Neither calculated nor measured, every value below is a machine-learned model's estimate of what the named method would find. Some random noise has been added.

Applied to a defect pair in quartz-type GeO2 with Si on the Ge sublattice next to the Ge vacancy, ML-estimated HSE06 gives the binding energy (cost of moving the two defects far apart, all species neutral) as about 1.8 eV.
Entry for an interstitial Ti atom and an extra vanadium atom between lattice sites on neighbouring sites in Si (Fd-3m) (remark: all defects neutral): ML-estimated HSE06 defect-pair binding energy = 1.3 eV.
Within ML-estimated r2SCAN, the best-site segregation energy for a substitutional N atom at the interface of TaGe2 on Ge(110) (remark: an idealized interface) comes to about -2.6 eV.
The ML-estimated HSE06 data give the total vacancy-dopant binding energy for a vacant site bordered by one Be and two N in substitutional positions in silicon (remark: all defects neutral) as about 6.30 eV.
Estimated energy of segregation (dopant at the optimal interface site minus dopant in the semiconductor) for Al at a site normally held by Si at the interface of Mg on Si(110) (remark: an idealized interface) (ML-estimated r2SCAN): about -1.2 eV.
